Estimates, from a fitted model

# ML-estimated band gap [electron volts]; ML-estimated thermal conductivity [W/(m K)]; ML-estimated average atomic volume [Å³ per atom]; ML-estimated Debye temperature θ_D [K]
BiB₂.₄Lu₀.₆O₆: 3.69 1.80 11.80 361
NdAgO₂: 3.40 4.73 18.19 255
NaH₂AsS₄: 3.00 1.47 20.0 228
Pb2.91Ba0.09P2S8: 2.43 0.71 24.0 191
BaTeAgF: 2.45 1.09 24.7 197
In₂FeS₃.₇Se₀.₃: 1.36 2.08 22.3 254
Ba₀.₀₆Sr₀.₉₄HfGe₂O₇: 5.27 2.27 13.99 396
TbAgO2: 3.43 5.5 16.72 267
Ba₁.₈Sr₀.₂Ta₂O₇: 3.98 1.51 14.51 358
Cs₂Te₀.₉₄Se₀.₀₆: 3.32 0.73 50.4 105
NaGePO₄: 5.58 2.61 12.96 405
KTb(TeO₃)₂: 3.63 1.31 17.28 256
Ba₂HfGaO₆: 4.85 4.80 13.66 466
TlSc3S5: 1.79 1.87 21.9 308
GaAs₀.₉₉N₀.₀₁: 1.31 22.2 22.5 343
MnSe₁.₉₂S₀.₀₈: 1.52 2.12 21.8 256